Surrogate-model predictions

Calculations on P63/mmc NiAs(10-11) on Pm-3m ScRh3(110) with estimated r2SCAN+rVV10 yield an ideal work of separation (W_sep) of 3.54 J/m^2. With estimated r2SCAN+rVV10, we obtain for Ga4GeO8(001) on top of Cu2CdSnTe4(103) an ideal work of separation (W_sep) of 0.58 J/m^2. Calculations on AuSn(0001) on top of SiTe2(01-11) with estimated r2SCAN+rVV10 yield an ideal work of separation (W_sep) of 1.12 J/m^2. With estimated r2SCAN+rVV10, we obtain for the scheelite-structured HfGeO4(112)/Ir(001) interface (remark: this method failed a lab check: a work of adhesion's change between two substrates) a separation work of 2.13 J/m^2.